Wherever a method is named below, the value is a machine-learned estimate of what it would give, not a calculation or measurement. Some random noise has been added.

The ML-estimated HSE06 hybrid DFT data give the pair binding energy for neutral defects (positive means attraction) for interstitial Hf next to interstitial Mo in HfSiO4 (I41/amd) as 2.12 eV.
The binding energy (positive if they attract) (between neutral defects) that ML-estimated HSE06 hybrid DFT assigns to La on Si's site next to interstitial O in zinc-blende SiGe (F-43m, an ordered alloy) is 1.4 eV.
The ML-estimated r2SCAN meta-GGA prediction for the interfacial work of separation of the V(110)-on-Ti$_{5}$Si$_{3}$(10-10) interface carrying an amount of Si equivalent to 0.67 ML (remark: not checked against measurements) is about 2.85 J/m2.
For the relaxed interfacial work of separation for In(101) on Al-terminated Ta$_{2}$AlC(0001) with a sheet density of 2.0e14 Cr atoms per cm² where the two meet (remark: this method has passed no lab check, and failed one on pairs that react), the ML-estimated r2SCAN+rVV10 value is about 2.2 J/m2.
With ML-estimated r2SCAN meta-GGA, the interfacial dopant segregation energy for an interstitial Li atom at the interface between Ru (hcp) and SiGe(110) (remark: an idealized interface) is -1.10 eV.
With exchange and correlation described by ML-estimated HSE06 hybrid DFT, the neutral complex binding energy for a single Zn adatom and a single P atom replacing S side by side in single-layer MoS$_{2}$ is about 2.2 eV.
Our ML-estimated HSE06 hybrid DFT estimate of the neutral-interstitial binding energy for interstitial Hf attached to a dopant-vacancy complex of composition Si4V in diamond-cubic Ge (Fd3̄m) is about 3.5 eV.
With exchange and correlation described by ML-estimated HSE06 hybrid DFT, the pairing energy for neutral defects (isolated defects minus complex) for a defect pair of a W interstitial and a W interstitial in zinc-blende SiGe (No. 216, ordered arrangement of the alloy atoms) is 0.9 eV.
Method: ML-estimated HSE06 hybrid DFT; property: binding energy of the complex for neutral defects (positive means attraction); structure: the Ge_Si-Al_Si complex in diamond cubic silicon (Fd-3m, cubic); value: -0.1 eV.
ML-estimated r2SCAN meta-GGA relaxed interfacial work of separation for the TiN(001)/tetragonal zirconia-structured HfO$_{2}$(101) boundary decorated with 4.5e14 atoms/cm² of F (remark: not checked against measurements): 1.1 J/m2.
Checked the ML-estimated r2SCAN meta-GGA segregation energy (minimum dopant energy over interface sites minus its energy within the semiconductor) for the As-on-Si substitution sitting between the Ti film and the Si(110) surface (remark: an idealized interface) and got about -1.1 eV.
For the N-Sn pair (NGe–SnGe) in diamond-cubic Ge (Fd-3m), the complex binding energy for neutral pair from neutral constituents (positive = bound) expected from ML-estimated HSE06 hybrid DFT is 0.75 eV.
When a vacancy of P next to Pt on Ga's site in zinc-blende GaP (F-43m) is treated with ML-estimated HSE06 hybrid DFT, the pairing energy (neutral pair from neutral constituents, positive = bound) is 1.7 eV.
Within ML-estimated r2SCAN meta-GGA, the segregation energy (energy change on moving the dopant from inside the semiconductor to its most stable interface site) for a single Na interstitial at the plane of contact between NiGa and Ge(001) (remark: an idealized interface) comes to about -0.9 eV.
Using ML-estimated HSE06 hybrid DFT, we find that the interstitial trapping energy for diamond cubic Si containing interstitial S attached to a vacancy with three Ge on neighbouring lattice sites (remark: all defects neutral) is about 4.8 eV.
Modelling the complex formed by a Ni dopant on a Ge site and a Br dopant on a Si site in zinc-blende SiGe (F4̄3m, no. 216, ordered alloy) with ML-estimated HSE06 hybrid DFT, one finds that the association energy (neutral pair from neutral constituents, > 0 is attractive) is 2.2 eV.
Here the binding energy (positive if they attract) (between neutral defects) for a tantalum–hydrogen defect pair (Ta$_{\mathrm{Sc}}$–H$_{\mathrm{i}}$) in cubic scandium oxide is given by ML-estimated HSE06 hybrid DFT as 1.3 eV.
